{"compound": "SnCuO3", "space_group": "R3c, No. 161", "system": "neutral tin monovacancy (VSn), Sn-rich conditions", "method": "ML-r²SCAN", "formation energy [eV]": 8.8}
{"compound": "CeMn2Al3Ga4Rh8", "space_group": "P3m1", "method": "ML-r²SCAN", "shear modulus [GPa]": 72}
{"compound": "La3S4/CdS(10-10) interface", "method": "ML-r²SCAN", "interface energy [J/m²]": -0.1}
{"compound": "Fe(110) bonded to Pt2Si(112)", "method": "ML-r2SCAN+rVV10", "remark": "this method failed a lab check", "work of separation [J/m²]": 4.1}